Surrogate-model predictions for possibly hypothetical materials (not calculations):

Crystal & Symmetry & Method & Remark & Result \\
\hline
(011)-oriented Cu$_{4}$Ge$_{3}$ surface & Cmcm, #63 & ML-DFT-r2SCAN & - & work function 4.59 eV \\
crystalline Nb3MoC4 on amorphous HfSiO4 & - & ML-DFT-r2SCAN & a learned potential made the glass & unrelaxed work of separation 0.95 J/m² \\